Estimated by a model fitted to DFT

| formula | space group | system | method | remark | result |
|---|---|---|---|---|---|
| wurtzite BeO | P63mc, No. 186 | pair made of silicon replacing beryllium and a vacancy on the oxygen sublattice | estimated DFT-HSE06 | shallow levels aren't counted | trap level Et − Ev (3-/2-) 9.14 eV |
| w-AlN | - | pair made of arsenic replacing nitrogen and a vacancy on the aluminum sublattice | surrogate DFT-HSE06 | shallow levels aren't counted | trap level Et − Ev (3-/2-) 3.86 eV |
| alpha-GaN | - | pair made of the lithium interstitial and interstitial nitrogen | ML-DFT-HSE06 | shallow levels aren't counted | trap level Et − Ev (0/+) 1.72 eV |
| rhombohedral LaAlO3 | R-3c | interstitial K next to interstitial La | surrogate DFT-HSE06 | shallow levels aren't counted | trap level Et − Ev (0/+) 5.32 eV |
| zircon-type ZrSiO4 | - | pair made of iodine replacing oxygen and silicon on the oxygen site | surrogate DFT-HSE06 | shallow levels aren't counted | trap level Et − Ev (3+/5+) 2.13 eV |
| Cu2O | Pn-3m, No. 224 | pair made of silver replacing copper and zirconium replacing copper | ML-predicted DFT-HSE06 | shallow levels aren't counted | trap level Et − Ev (0/+) 1.68 eV |
| monoclinic Ga2O3 | - | pair made of molybdenum replacing gallium and titanium replacing gallium | surrogate DFT-HSE06 | shallow levels aren't counted | trap level Et − Ev (0/+) 3.53 eV |
| bixbyite In2O3 | Ia-3 | N on O's site next to Te on O's site | surrogate DFT-HSE06 | shallow levels aren't counted | trap level Et − Ev (3+/4+) 0.99 eV |
| c-Si | - | pair made of the copper interstitial and the sodium interstitial | ML-DFT-HSE06 | shallow levels aren't counted | trap level Et − Ev (0/+) 0.95 eV |
| 4H-SiC | P63mc | interstitial Cl next to interstitial N | surrogate DFT-HSE06 | shallow levels aren't counted | trap level Et − Ev (2-/0) 3.13 eV |
| C | Fd-3m | In on C's site next to interstitial C | estimated DFT-HSE06 | shallow levels aren't counted | trap level Et − Ev (-/0) 2.65 eV |
| monoclinic ZrO2 | P21/c | P on Zr's site next to Ta on Zr's site | estimated DFT-HSE06 | shallow levels aren't counted | trap level Et − Ev (2-/0) 4.74 eV |
| hafnon (HfSiO4) | - | pair made of copper replacing hafnium and nitrogen replacing oxygen | surrogate DFT-HSE06 | shallow levels aren't counted | trap level Et − Ev (3-/2-) 3.68 eV |
| InGaZnO4 | P2/m | Ta on Zn's site next to Zr on Zn's site, an ordered alloy | ML-estimated DFT-HSE06 | shallow levels aren't counted | trap level Et − Ev (4+/5+) 1.98 eV |
| low quartz (SiO2) | - | pair made of bromine replacing oxygen and yttrium replacing silicon | estimated DFT-HSE06 | shallow levels aren't counted | trap level Et − Ev (+/2+) 0.73 eV |
| diamond-cubic Ge | - | pair made of a substitutional arsenic impurity and the sodium interstitial | ML-estimated DFT-HSE06 | shallow levels aren't counted | trap level Et − Ev (0/2+) 0.54 eV |